Task: estimate the ML-r2SCAN + spin-orbit coupling result for KYTeS in #166.
Answer: conduction spin splitting coefficient α 0.0000 eV Å

Q: What does ML-r2SCAN + spin-orbit coupling give for MgGe5Te6 in C2/m?
A: The conduction spin splitting coefficient α is 0.0000 eV Å.

Task: estimate the ML-r2SCAN + spin-orbit coupling result for Sm4Si2O7S3 in #141.
Answer: conduction spin splitting coefficient α 0.0000 eV Å

Q: What does ML-r2SCAN + spin-orbit coupling give for MgZn2As2 in #164?
A: The conduction spin splitting coefficient α is 0.0000 eV Å.

Task: estimate the ML-r2SCAN + spin-orbit coupling result for H16C15SeO4 in #2.
Answer: conduction spin splitting coefficient α 0.0000 eV Å

Q: What does ML-r2SCAN + spin-orbit coupling give for BaUHfO6 in #14?
A: The conduction spin splitting coefficient α is 0.0000 eV Å.

Task: estimate the ML-r2SCAN + spin-orbit coupling result for BaCdO2 in #14.
Answer: conduction spin splitting coefficient α 0.0000 eV Å

Task: estimate the ML-r2SCAN + spin-orbit coupling result for CsCuH4 in C2/c.
Answer: conduction spin splitting coefficient α 0.0000 eV Å

Task: estimate the ML-r2SCAN + spin-orbit coupling result for RbPdNb3Cl9 in #2.
Answer: conduction spin splitting coefficient α 0.0000 eV Å

Task: estimate the ML-r2SCAN + spin-orbit coupling result for NaAgCr2O7 in P21/c.
Answer: conduction spin splitting coefficient α 0.0000 eV Å

Q: What does ML-r2SCAN + spin-orbit coupling give for Na2SrYH12Os2 in #4?
A: The conduction spin splitting coefficient α is 0.1331 eV Å.

Q: What does ML-r2SCAN + spin-orbit coupling give for Na12Ca2AsP6Ir3Au4 in #2?
A: The conduction spin splitting coefficient α is 0.0000 eV Å.

Q: What does ML-r2SCAN + spin-orbit coupling give for MgAs in #61?
A: The conduction spin splitting coefficient α is 0.0000 eV Å.

Q: What does ML-r2SCAN + spin-orbit coupling give for Ce2Pr2O7 in #227?
A: The conduction spin splitting coefficient α is 0.0000 eV Å.

Task: estimate the ML-r2SCAN + spin-orbit coupling result for BaLuAuSe3 in #11.
Answer: conduction spin splitting coefficient α 0.0000 eV Å

Task: estimate the ML-r2SCAN + spin-orbit coupling result for CsTlCl2 in R-3m.
Answer: conduction spin splitting coefficient α 0.0000 eV Å

Q: What does ML-r2SCAN + spin-orbit coupling give for Ba2CaZn3F12 in #166?
A: The conduction spin splitting coefficient α is 0.0000 eV Å.

Q: What does ML-r2SCAN + spin-orbit coupling give for LiBiCrO5 in Pbca?
A: The conduction spin splitting coefficient α is 0.0000 eV Å.

Q: What does ML-r2SCAN + spin-orbit coupling give for Ca2NbN3 in #36?
A: The conduction spin splitting coefficient α is 0.0630 eV Å.

Task: estimate the ML-r2SCAN + spin-orbit coupling result for CsTlGa2Cl8 in #148.
Answer: conduction spin splitting coefficient α 0.0000 eV Å

Task: estimate the ML-r2SCAN + spin-orbit coupling result for Cu3VTeSe3 in #160.
Answer: conduction spin splitting coefficient α 0.0840 eV Å

Q: What does ML-r2SCAN + spin-orbit coupling give for C13H22B2Te2Zn in P-1?
A: The conduction spin splitting coefficient α is 0.0000 eV Å.

Q: What does ML-r2SCAN + spin-orbit coupling give for KY5S8 in #12?
A: The conduction spin splitting coefficient α is 0.0000 eV Å.

Task: estimate the ML-r2SCAN + spin-orbit coupling result for Al4P2O9 in Pbam.
Answer: conduction spin splitting coefficient α 0.0000 eV Å